These calculated values have been blurred a little, so none is exact

## rutile TiO2, nearest-neighbor pair of Ga in place of one Ti atom and Ga on the Ti site
approximate HSE06 results
remark: sensitive to the host's soft mode; Ga_Ti–Ga_Ti can rearrange into a lower defect
binding energy of the neutral pair: 0.06 eV

## α-Al2O3, La atom occupying an Al site next to Zr substituting for Al
approximate HSE06 results
remark: some electrons of La_Al–Zr_Al(-2) may be the host's own
binding energy for La_Al(0) + Zr_Al(-1) + e⁻ → La_Al–Zr_Al(-2): 0.67 eV

## monoclinic HfO2, Y occupying one Hf site as a nearest neighbour of one F atom in place of a host O atom
approximate HSE06 results
binding energy of the neutral pair: 5.67 eV

## wurtzite ZnO, vacancy of Zn next to a vacancy of Zn
approximate HSE06 results
remark: the host may rearrange around v_Zn–v_Zn(-1)
pair binding energy for a Fermi level at mid-gap: 0.54 eV

## germanium, one Bi atom in place of a host Ge atom adjacent to Bi on the Ge sublattice
approximate HSE06 results
association energy for Bi_Ge(+1) + Bi_Ge(+1) + 2 e⁻ → Bi_Ge–Bi_Ge(0): 0.65 eV

## h-BN, nearest-neighbor pair of a V_B vacancy and an O_N substitution
approximate HSE06 results
remark: v_B can rearrange into a lower defect
pair binding energy (O_N(+1) + v_B(-2) → O_N–v_B(-1)): 4.93 eV

## zinc-blende InP (space group F-43m), O_P-Se_P pair
approximate HSE06 results
reaction energy gain for O_P(+1) + Se_P(+1) → O_P–Se_P(+2): -0.68 eV

## Si-I, Zn_Si-Si_i pair
approximate HSE06 results
remark: Zn_Si–Si_i(0) has rearranged away from the named sites
binding energy (positive if they attract) (between neutral defects): 3.79 eV

## 4H-SiC (space group P63mc), Cl on C's site next to P on C's site
approximate HSE06 results
pair binding energy (Cl_C(+1) + P_C(+1) → Cl_C–P_C(+2)): -0.01 eV

## bixbyite Sc2O3, Si on Sc's site next to Si on Sc's site
approximate HSE06 results
binding energy of the pair in charge state +3: 0.52 eV

## β-Ga2O3, Hf substituting for Ga and one F atom in place of a host O atom side by side
approximate HSE06 results
binding energy of the complex formed via F_O(+1) + Hf_Ga(+1) → F_O–Hf_Ga(+2): -0.91 eV

## HfZrO4 (space group Pc), complex of Mg on the Hf sublattice and the O vacancy at nearest-neighbour separation, an ordered alloy
approximate HSE06 results
complex binding energy, Mg_Hf(-2) + v_O(-2) → Mg_Hf–v_O(-4): -0.22 eV

## rutile GeO2 (space group P42/mnm), single As atom replacing Ge directly beside Ga substituting for Ge
approximate HSE06 results
complex binding energy, As_Ge(+1) + Ga_Ge(-1) → As_Ge–Ga_Ge(0): 0.3 eV

## wurtzite GaN, O atom occupying a N site beside substitutional Be on the Ga sublattice
approximate HSE06 results
charge-neutral pair binding energy: 3.34 eV

## C (space group Fd-3m), 1NN complex of N on the C sublattice with S at a site normally held by C
approximate HSE06 results
remark: N_C–S_C(-1) has rearranged away from the named sites
equilibrium binding energy at the conduction band's bottom: 2.87 eV

## rhombohedral LaAlO3 (space group R-3c), Si substituting for Al immediately neighbouring one N atom in place of a host O atom
approximate HSE06 results
fixed-charge binding energy for N_O(+3) + Si_Al(+1) → N_O–Si_Al(+4): -0.34 eV

## zinc-blende GaP, silicon atom occupying a gallium site paired with zinc on the gallium site
approximate HSE06 results
binding energy with pair and constituents neutral: 2.79 eV

## zinc-blende GaAs, Se_As-Se_As pair
approximate HSE06 results
binding energy of the neutral pair: -0.65 eV

## rock-salt MgO, substitutional Al on the Mg site next to one Ga atom in place of a host Mg atom
approximate HSE06 results
binding energy (positive if they attract) (Fermi level at the valence band's top): -0.47 eV